CaGa4S7 (010) (Pmn2_1)
functional: ML-r2SCAN+rVV10
E_vac − E_VBM: 6.0 eV

Rb2HgMgF4 (110) (I-42m)
functional: ML-r2SCAN
E_vac − E_VBM: 5.2 eV

YSc(AlO3)2 (R-3), (10-14) surface
functional: ML-r2SCAN
E_vac − E_VBM: 6.5 eV

RbEuAsSe3 (P21/c), (100) surface
functional: ML-r2SCAN+rVV10
E_vac − E_VBM: 2.3 eV

SrGeF6 (Fm-3m), (100) surface
functional: ML-r2SCAN
E_vac − E_VBM: 9.6 eV

Na2InIrS4 (10-1) (P2/c)
functional: ML-r2SCAN+rVV10
E_vac − E_VBM: 4.6 eV

BaSiTeO6 (0001) (P312)
functional: ML-r2SCAN
E_vac − E_VBM: 3.9 eV

Si2Se (010) (Cmcm)
functional: ML-r2SCAN
E_vac − E_VBM: 4.8 eV

Ag2HgSnS4 (001) (I-42m)
functional: ML-r2SCAN+rVV10
E_vac − E_VBM: 5.5 eV

SrLa2Ga2O7 (110) (Ama2)
functional: ML-r2SCAN
E_vac − E_VBM: 5.9 eV

LiHgVO4 (021) (Cm)
functional: ML-r2SCAN+rVV10
E_vac − E_VBM: 7.1 eV

KMgBr3 (21-30) (P6_3/mmc)
functional: ML-r2SCAN+D4
E_vac − E_VBM: 6.7 eV